Surrogate-model predictions for real and hypothetical materials:

Ho₈Bi₃O₈Te (space group P3̄m1) | ML-r²SCAN | B/G ratio: 2.1
K₂Y₃Zn₁₂Au₃ (space group P3m1) | ML-r²SCAN | B/G ratio: 2.4
Zr₇Ta₃B₁₅Rh₃S₂ (space group Pm) | ML-r²SCAN | B/G ratio: 1.5
Ti₂AgBi₄ (space group Cmcm) | ML-r²SCAN | B/G ratio: 2.5
RaCa₃Mn₄O₁₂ (space group P6̄m2) | ML-r2SCAN+U | B/G ratio: 1.9
Fe₁₃Ni₁₅Pd₂Pt (space group I4̄m2) | ML-r²SCAN | B/G ratio: 2.5
Sm₄Ga₉Co₃Si₆ (space group P6̄2m) | ML-r²SCAN | B/G ratio: 1.5
YSc₂CoTe₂Pd₅ (space group P1) | ML-r²SCAN | B/G ratio: 3.0
AcHfTaIr2 (space group I-4m2) | ML-r²SCAN | B/G ratio: 2.9
RhMn₂Se₄ (space group C2/m) | ML-r²SCAN | B/G ratio: 2.4
Nd4ZrCd14Se2S19 (space group Cmmm) | ML-r²SCAN | B/G ratio: 2.5
Co₃MnSe₄ (space group P4̄3m) | ML-r²SCAN | B/G ratio: 1.5
ScAl₂C₂ (space group P3̄m1) | ML-r²SCAN | B/G ratio: 1.25
ZnInCr₂O₈ (space group C2/c) | ML-r²SCAN | B/G ratio: 2.4
Rb₄Re₂O₉ (space group C2) | ML-r²SCAN | B/G ratio: 2.3
CeNi₅Sn (space group P6̄m2) | ML-r²SCAN | B/G ratio: 2.9
Rh4CuGa5 (space group P4/mmm) | ML-r²SCAN | B/G ratio: 2.9
Y₃₁Al₁₉Ni₂Ir₃ (space group Cmcm) | ML-r²SCAN | B/G ratio: 1.7
Hf₃Co₂Zn (space group P4/mmm) | ML-r²SCAN | B/G ratio: 1.9
La2FeRuB2 (space group P-4m2) | ML-r2SCAN+rVV10 | B/G ratio: 1.9
LaGeP₂ (space group P1̄) | ML-r2SCAN+rVV10 | B/G ratio: 1.7
BaCu₅In₂ (space group Immm) | ML-r²SCAN | B/G ratio: 3.1
arsenic pentafluoride (space group P6₃/mmc) | ML-r2SCAN+rVV10 | B/G ratio: 2.2
ClBe5 (space group F-43m) | ML-r²SCAN | B/G ratio: 1.3
Si₉Pd₂P₄ (space group P4/mbm) | ML-r²SCAN | B/G ratio: 2.0
TeSeO₄ (space group Pbam) | ML-r²SCAN | B/G ratio: 1.7
La₂Pt₆Sn (space group C2/m) | ML-r²SCAN | B/G ratio: 3.3
C₂₂H₂₄Ru₄NiO₈ (space group P1̄) | ML-r2SCAN+rVV10 | B/G ratio: 2.0
HfPdAuAl (space group P-3m1) | ML-r²SCAN | B/G ratio: 2.6
CaBiTcBa₆ (space group P3̄1c) | ML-r²SCAN | B/G ratio: 2.0
V₄BiSb₂Se (space group P2/m) | ML-r2SCAN+rVV10 | B/G ratio: 1.6
CaAuPdIn₅ (space group Imm2) | ML-r²SCAN | B/G ratio: 2.8